Estimated by a model fitted to DFT

## tetragonal AgInSe2 (101) covered by monoclinic CuNbO3 (110)
surrogate r2SCAN+rVV10 results
work of separation: 0.6 J/m²

## orthorhombic PdS2 (001) covered by tetragonal CoPt (101)
surrogate r2SCAN+rVV10 results
remark: this method failed a lab check: work of separation
work of separation: 1.23 J/m²

## P63/mmc Re(10-10) on Fdd2 Y3Ge5(001)
surrogate r2SCAN+rVV10 results
work of separation: 3.75 J/m²

## cubic CdS (110) covered by trigonal BaZnO2 (10-12)
surrogate r2SCAN+rVV10 results
work of separation: 1.18 J/m²

## MoSi2-type TaNi2 (001) covered by pyrite-type CuS2 (100)
surrogate r2SCAN+rVV10 results
work of separation: 3.39 J/m²

## α-W (100) covered by hexagonal MoC (10-10)
surrogate r2SCAN+rVV10 results
work of separation: 6.16 J/m²

## rhombohedral PdCoO2 (0001) covered by orthorhombic YSi (111)
surrogate r2SCAN+rVV10 results
work of separation: 4.34 J/m²

## cubic ZnS (111)A covered by hexagonal LaCu2 (0001)
surrogate r2SCAN+rVV10 results
remark: this method failed a lab check: work of separation
work of separation: 1.52 J/m²

## cubic TiRu (110) covered by cubic LaPb3 (110)
surrogate r2SCAN+rVV10 results
work of separation: 2.39 J/m²

## RuAl(110) on Si-ended RuSi(111) (caesium chloride structure)
surrogate r2SCAN+rVV10 results
remark: this method has passed no lab check, and failed one on pairs that react
work of separation: 3.92 J/m²

## D88 Ti5Si3 (0001) covered by face-centered cubic Ag (111)
surrogate r2SCAN+rVV10 results
work of separation: 2.38 J/m²

## tetragonal ZrO2 (001) covered by orthorhombic Pd3Te2 (010)
surrogate r2SCAN+rVV10 results
remark: this method failed a lab check: work of separation
work of separation: 0.67 J/m²

## α-CdP2 (100) covered by α-Th (100)
surrogate r2SCAN+rVV10 results
remark: this method failed a lab check: work of separation
work of separation: 1.67 J/m²

## tetragonal AgGaS2 (110) covered by rhombohedral RbNdSe2 (10-14)
surrogate r2SCAN+rVV10 results
work of separation: 0.51 J/m²

## rhombohedral BaTiO3 (11-20) covered by C49 ZrSi2 (021)
surrogate r2SCAN+rVV10 results
remark: this method failed a lab check: work of separation
work of separation: 1.17 J/m²

## orthorhombic BaAg2 (011) covered by hexagonal MoC (11-20)
surrogate r2SCAN+rVV10 results
work of separation: 1.67 J/m²

## Os(0001) on ZrO2(−111) (baddeleyite structure)
surrogate r2SCAN+rVV10 results
remark: this method failed a lab check: a work of adhesion's change between two substrates
work of separation: 1.56 J/m²

## Pm-3m SmRh(111) on R-3m RbTbSe2(0001)
surrogate r2SCAN+rVV10 results
remark: this method failed a lab check: work of separation
work of separation: 0.56 J/m²

## cubic GeTe (100) covered by tetragonal Ti5Si4 (001)
surrogate r2SCAN+rVV10 results
remark: this method failed a lab check: work of separation
work of separation: 2.19 J/m²

## tetragonal TaO2 (110) covered by orthorhombic BaPd (010)
surrogate r2SCAN+rVV10 results
work of separation: 1.28 J/m²

## tetragonal TlInTe2 (110) covered by β-TeO3 (01-12)
surrogate r2SCAN+rVV10 results
work of separation: 1.51 J/m²

## Al (111)/YAlO3 (100) interface
surrogate r2SCAN+rVV10 results
remark: this method failed a lab check: a work of adhesion's change between two substrates
work of separation: 1.15 J/m²

## Fm-3m Ag(111) on P42/nmc Nb4O5(201)
surrogate r2SCAN+rVV10 results
work of separation: 1.35 J/m²

## Os (0001)/TiO2-terminated BaTiO3 (001) interface
surrogate r2SCAN+rVV10 results
remark: this method failed a lab check: a work of adhesion's change between two substrates
work of separation: 2.12 J/m²